oP10-CrB4(100) on top of hexagonal ZrB2(10-11) by ML-r2SCAN+rVV10 (remark: this method failed a lab check) => work of interfacial separation 4.6 J/m²
Ge23Sb25Se19Te33 glass by ML-r2SCAN+D3 (remark: a learned potential made the glass) => ΔE_form 0.0 eV/atom
amorphous C84Si11Y5 oxynitride with 39% N by ML-r2SCAN with HSE06's shift (remark: a learned potential made the glass; this method failed a lab check) => estimated Tauc gap 3.8 eV
NaSr2Al(CN2)4 (space group C2/c, No. 15) by ML-r²SCAN (remark: without LO-TO splitting) => highest optical phonon frequency at Γ 2231 cm-1
CuAu(101) on LaInO3(100) (orthorhombic perovskite structure) by ML-r2SCAN+rVV10 with HSE06 band edges => n-type Schottky barrier height 1.8 eV
BiMnNpO6 (space group P-31c, No. 163) by ML-r2SCAN+U (remark: without LO-TO splitting) => highest optical phonon frequency at Γ 683 cm-1
Ti0.61Y0.26Zr0.13O1.87 glass by ML-r2SCAN+rVV10 (remark: a learned potential made the glass) => Young's modulus 125 GPa
Ta5As4–GaN(000-1) interface by ML-r2SCAN with HSE06 band edges (remark: this method failed a lab check) => n-type Schottky barrier height 0.9 eV
NbNi3–Si(001) interface, with Sb segregated at the interface by ML-r2SCAN with HSE06 band edges (remark: this method failed a lab check) => n-type Schottky barrier height 0.4 eV
BaLaCuTeSe2 (space group Cmcm), Ga on La's site by ML-r2SCAN+rVV10 with HSE06 band edges (remark: further charges may be stable) => (+/0) level relative to the valence band maximum 0.1 eV
Ba4AsI5 (space group C2/m) by ML-r2SCAN+rVV10 => estimated electronic band gap 1.9 eV
orthorhombic P2O5(100) on top of tetragonal CdSnP2(110) by ML-r2SCAN+rVV10 (remark: this method failed a lab check) => work of interfacial separation 0.2 J/m²